ML-r2SCAN+rVV10 predicts that the PbS(110) (Fm-3m)/CdSiAs2(110) (I-42d) interface (remark: this method failed a lab check) has a work of separation of 0.81 J/m².
ML-r2SCAN on a learned potential's paths predicts that fluorine hopping between interstitial positions in PdGa7Rh8F48 [R-3] (ion charge: 2, path: the easiest) has a migration barrier of 0.58 eV.
ML-DFT-HSE06 predicts that O on P's site in P [P-1] (remark: further charges may be stable) has a transition level above valence band (0/-1) of 1.54 eV.
ML-HSE06 + spin-orbit coupling gives InGaP (62.5% In)/GaAsP (87.5% P) (substrate: GaSb(110)) (remark: this method failed a lab check) a hole barrier from the first layer into the second of -0.25 eV.